Values estimated by a neural network for real and hypothetical materials.

[an ML model of a dielectric-dependent hybrid with spin–orbit coupling] CaHf0.75Zr0.25O3/LaIn0.5Sc0.5O3 heterojunction, coherently strained to (001)-oriented GdScO3 (remark: this method failed a lab check): valence band offset (CaZr0.25Hf0.75O3 relative to LaSc0.5In0.5O3) = -0.48 eV
[ML-r²SCAN+rVV10] C14H12MnN4 (space group C2/c): hole effective mass mh* = 14.7 m₀
[ML-r²SCAN+rVV10] CuAu(101) on LaGaO3(100) (orthorhombic perovskite structure) (remark: this method failed a lab check): work of separation (WoS) = 1.07 J m-2
[ML-DFT-r2SCAN] Li2CuZn2 (space group R-3m), (0001) surface: surface energy σ = 0.69 J m-2